{"compound": "In0.4375Ga0.5625As0.4375Sb0.5625/InxAl1−xAs (x = 0.6875) heterojunction on a (001) InAs0.1875P0.8125 substrate", "method": "ML-HSE06+SOC", "remark": "this method failed a lab check", "conduction band offset (In0.6875Al0.3125As relative to In0.4375Ga0.5625As0.4375Sb0.5625) [eV]": -0.08}
{"compound": "GaAs1−xSbx (x = 0.25)/AlxGa1−xP (x = 0.25) heterojunction on a (001) GaAs substrate", "method": "ML-HSE06+SOC", "remark": "this method failed a lab check", "conduction band offset (Al0.25Ga0.75P relative to GaAs0.75Sb0.25) [eV]": -0.06}